* amorphous Si90Al10 oxynitride with 6% N: ML-HSE06 (remark: a learned potential made the glass) predicted band gap Eg including band-tail states 5.6 eV
* amorphous 84.3SiO2–8.1Al2O3–7.6TiO2 (mol%): ML-r²SCAN (remark: a learned potential made the glass) predicted band gap Eg including band-tail states 3.5 eV
* amorphous 53.8Al2O3–24.6SrO–21.5SiO2 (mol%): ML-r²SCAN (remark: a learned potential made the glass) predicted band gap Eg including band-tail states 4.2 eV
* amorphous 77.7SiO2–14.3Al2O3–8TiO2 (mol%): ML-r²SCAN (remark: a learned potential made the glass) predicted band gap Eg including band-tail states 3.3 eV
* amorphous Ge22Si16Se41Te21: ML-HSE06 (remark: a learned potential made the glass) predicted E_gap (excl. tail states) 1.9 eV
* amorphous Sb64Al36 oxynitride with 37% N: ML-HSE06 (remark: a learned potential made the glass) predicted band gap Eg including band-tail states 2.8 eV
* amorphous Si55Sr34La11 oxide: ML-r²SCAN (remark: a learned potential made the glass) predicted band gap Eg including band-tail states 4.4 eV
* amorphous 63GeO2–37MgO (mol%): ML-r²SCAN (remark: a learned potential made the glass) predicted band gap Eg including band-tail states 3.5 eV
* amorphous 67.1SiO2–13Al2O3–11.2La2O3–8.7SrO (mol%): ML-HSE06 (remark: a learned potential made the glass) predicted band gap Eg including band-tail states 5.7 eV
* a-Te0.55Y0.33La0.12O1.08N0.463: ML-r²SCAN (remark: a learned potential made the glass) predicted band gap Eg including band-tail states 2.2 eV
* amorphous 93GeO2–7Sc2O3 (mol%): ML-HSE06 (remark: a learned potential made the glass) predicted band gap Eg including band-tail states 4.7 eV
* a-Si0.74Sc0.15Al0.11O1.055N0.543: ML-HSE06 (remark: a learned potential made the glass) predicted band gap Eg including band-tail states 4.3 eV
* a-Ge17Se38Te45: ML-HSE06 (remark: a learned potential made the glass) predicted E_gap (excl. tail states) 1.6 eV
* a-Si24As6Se70: ML-HSE06 (remark: a learned potential made the glass) predicted E_gap (excl. tail states) 2.8 eV
* amorphous As26Ge15Se59: ML-HSE06 (remark: a learned potential made the glass) predicted E_gap (excl. tail states) 2.3 eV
* amorphous 25.8Al2O3–42.8MgO–31.4SiO2 (mol%): ML-r²SCAN (remark: a learned potential made the glass) predicted band gap Eg including band-tail states 4.1 eV